A fitted model's guesses for known or invented materials

ML-r2SCAN gives the (112) surface of tetragonal Au3 Pd1 Pt4 Sr2 (P4̄m2) a vacuum work function of 4.2 eV.
ML-r2SCAN+rVV10 predicts that Cs₂O(0001) (R3̄m)/TaAs(001) (I4₁md) (remark: this method failed a lab check) has a work of separation per unit area of 0.6 J/m^2.
ML-r2SCAN gives HfO₂ with a largely disordered LuSc metal gate (remark: a learned potential made the glass) a W_sep (unrelaxed) of 4.7 J/m^2.
ML-r2SCAN predicts that monoclinic Mo1 O6 Sr3 (Cc) has an average electron effective mass of 2.6 mₑ.
ML-HSE06 predicts that Na3InV2O8 (Pnnm) has an estimated bandgap energy of 5.0 eV.
ML-r2SCAN with HSE06 band edges predicts that ZnS(001) covered by RuB₂ (remark: this method failed a lab check) has an n-type Schottky barrier height of 1.2 eV.
ML-r2SCAN gives monoclinic Ag1 Ge1 Pd1 (P2₁/c) (remark: without LO-TO splitting) a highest-frequency Γ mode without LO–TO splitting of 228 1/cm.
ML-r2SCAN with HSE06 band edges gives F-terminated diamond(111) covered by RhSi (remark: this method failed a lab check) an n-type Schottky barrier height of 1.0 eV.
ML-r2SCAN+rVV10 gives rhombohedral F29 K3 Te3 V3 (R3) an estimated bandgap energy of 1.2 eV.
ML-r2SCAN predicts that HfO₂ with a crystalline Re₃MgC₄ metal gate, with 4.5 interfacial O atoms per nm² (remark: a learned potential made the glass; this method failed a lab check) has a metal gate effective work function of 4.2 eV.
ML-r2SCAN gives triclinic Cs1 O8 W2 Y1 (P1̄) an average electron effective mass of 6 mₑ.
ML-HSE06 gives trigonal F6 Ge1 Hg3 S2 (P3̄m1) an estimated bandgap energy of 4.3 eV.